At the ML-DFT-r2SCAN level, amorphous SiO2/HfO2 with an oxide layer of 75% Ta and 25% Rb (remark: a learned potential made the glass; this method failed a lab check; the HfO2 is largely crystalline) shows a gate threshold voltage shift of -0.809 V.

At the ML-r2SCAN+rVV10 level, an ε-GaSe (0001)/C15 PrMg2 (110) junction (remark: this method failed a lab check) shows a separation work of 1.08 J/m2.